Approximate values from a learned model for real and hypothetical materials (not calculations):

Formula & Space group & Method & Shear modulus [GPa] \\
\hline
rhombohedral Au₃BaSi & R3m, rhombohedral & ML-r²SCAN & 21.4 \\
orthorhombic GaZnAg₂Ni & Imm2, orthorhombic & ML-r²SCAN & 32.6 \\